Machine-learning estimates, not calculations

With surrogate r2SCAN+rVV10, we obtain for P6222 TaGe2(10-11) on P-62m TaN(11-20) a W_sep of 2.23 J m⁻². With surrogate r2SCAN+rVV10, we obtain for rhombohedral NaRhO₂(101̄4) grown on tetragonal Ba₂PbO₄(001) a W_sep of 0.89 J m⁻². With surrogate r2SCAN+rVV10, we obtain for P4/mmm BaNb7O9(001) on F-43m InP(100) (remark: this method failed a lab check: work of separation) a W_sep of 1.32 J m⁻². With surrogate r2SCAN+rVV10, we obtain for hexagonal Hf₂S(101̄0) grown on cubic Cs(110) a W_sep of 0.65 J m⁻². Calculations on P6222 TaGe2(10-10) on P21/c NdS2(100) with surrogate r2SCAN+rVV10 (remark: this method failed a lab check: work of separation) yield a W_sep of 1.53 J m⁻². Calculations on P-421c Pd4Se(110) on Ibam V6Si5(110) with surrogate r2SCAN+rVV10 yield a W_sep of 4.4 J m⁻². With surrogate r2SCAN+rVV10, we obtain for orthorhombic Nb₂C(100) grown on orthorhombic AlGaN₂(010) [wurtzite (10-10)] (remark: this method failed a lab check: work of separation) a W_sep of 3.74 J m⁻². With surrogate r2SCAN+rVV10, we obtain for cubic TbMg(110) grown on orthorhombic InGaN₂(100) [wurtzite (11-20)] (remark: this method failed a lab check: work of separation) a W_sep of 2.63 J m⁻². Calculations on Pm-3m HoTl(110) on P4/nmm SmSF(001) with surrogate r2SCAN+rVV10 (remark: this method failed a lab check: work of separation) yield a W_sep of 1.52 J m⁻². Calculations on Tl(0001) on a Hf-terminated SrHfO₃(010) substrate with surrogate r2SCAN+rVV10 (remark: this method failed a lab check: a work of adhesion's change between two substrates) yield a W_sep of 0.63 J m⁻². With surrogate r2SCAN+rVV10, we obtain for cubic BaMoO₃(100) grown on rhombohedral NaScO₂(101̄4) (remark: this method failed a lab check: work of separation) a W_sep of 1.21 J m⁻². Calculations on Ti(0001) on ZrO2(−111) (baddeleyite structure) with surrogate r2SCAN+rVV10 (remark: this method failed a lab check: a work of adhesion's change between two substrates) yield a W_sep of 2.57 J m⁻². With surrogate r2SCAN+rVV10, we obtain for monoclinic CuAl(001) grown on cubic HoTe(100) a W_sep of 1.69 J m⁻². With surrogate r2SCAN+rVV10, we obtain for tetragonal GeO₂(100) grown on trigonal MgBr₂(0001) a W_sep of 0.16 J m⁻². With surrogate r2SCAN+rVV10, we obtain for F-43m GaSb(110) on Fm-3m SrO(100) a W_sep of 0.41 J m⁻². With surrogate r2SCAN+rVV10, we obtain for Pd(001) on a C54-type TiSi₂(001) substrate (remark: this method has passed no lab check, and failed one on pairs that react) a W_sep of 4.47 J m⁻².